{"compound": "monolayer WS2 on Tl(0001)", "method": "ML-r²SCAN+rVV10", "unrelaxed work of separation [J/m²]": 0.44}
{"compound": "CaZrO₃ (calcium zirconate)", "space_group": "Pnma", "system": "Y_{Zr}", "method": "ML-r²SCAN with HSE06 band edges", "remark": "further charges may be stable", "transition level above valence band (0/-1) [eV]": 0.95}
{"compound": "V₅Ge₃", "space_group": "I4/mcm", "system": "neutral Va_{Ge}, germanium chemical potential at its upper limit", "method": "ML-r2SCAN", "formation energy [eV]": 2.17}
{"compound": "Hg₂SnAg₂TeS₇", "space_group": "P-1", "system": "at a temperature of 300 K", "method": "ML-r²SCAN+rVV10", "isotopically pure lattice thermal conductivity [W/(m K)]": 0.50}